# Approximate values from a learned model for possibly hypothetical materials (not calculations)

GaAu4Ag2 (Cmmm) by ML-DFT (r2SCAN) -> imaginary part of the dielectric constant due to interband transitions at 2 eV 10.4
Ca4AuIn (C2/c) by ML-DFT (r2SCAN) -> imaginary part of the dielectric constant due to interband transitions at 2 eV 9.3